Predictions of a model fitted to DFT for real and hypothetical materials

ML-r²SCAN+rVV10 gives Ba2(SiN2)Cl2 (C2/m) a hole effective mass of 3.2 m₀. an ML model of a dielectric-dependent hybrid + SOC predicts that a β-Ga1.5In0.5O3/β-Al0.5In0.25Ga1.25O3 heterostructure, coherently strained to (−201)-oriented β-Ga2O3 (remark: this method failed a lab check) has a CBO (β-Al0.5In0.25Ga1.25O3 relative to β-In0.5Ga1.5O3) of 0.4 eV. ML-r²SCAN predicts that the (100) surface of MnRuIrSn (P42/mmc) has an electron work function of 4.6 eV. ML-HSE06 + SOC predicts that AlAs0.6875Sb0.3125/Al0.4375Ga0.5625As on GaAs(001) (remark: this method failed a lab check) has a CBO (Al0.4375Ga0.5625As relative to AlAs0.6875Sb0.3125) of 0.3 eV. ML-HSE06 + SOC predicts that an InP0.9375As0.0625/Ga0.4375In0.5625P heterostructure, coherently strained to (001)-oriented Zn0.375Cd0.625Se (remark: this method failed a lab check) has a VBO (InAs0.0625P0.9375 relative to In0.5625Ga0.4375P) of -0.1 eV. ML-r²SCAN gives a (0001) slab of Hf2N2S (P6_3/mmc, No. 194) (from the bulk band edges) an ionization potential (IP) of 6.4 eV. ML-r²SCAN gives La9Cu9Si3As2S27 (R3, No. 146) an average electron effective mass of 2.7 m₀. ML-r²SCAN+rVV10 with HSE06 band edges gives single-layer SnSe/Tl(0001) (remark: this method failed a lab check) an electron Schottky barrier of 0.5 eV.